Ag8 As1 La2 (010) [Amm2] | ML-r2SCAN | energy of oxygen adsorption with the regularized-restored SCAN (r²SCAN) functional: -1.70 eV
Bi1 F6 In1 (12-32) [R-3] | ML-r2SCAN+rVV10 | surface energy per unit area: 0.51 J m-2
B1 F5 Fe1 (021) [C2/c], from the bulk band edges | ML-r2SCAN+U | VBM depth below vacuum: 6.97 eV
Cu2 Mo2 Na2 O9 [P4/nnc], sodium–molybdenum anti-site defect pair, charge: 0 | ML-r2SCAN | antisite pair formation energy (nearby sites): 4.61 eV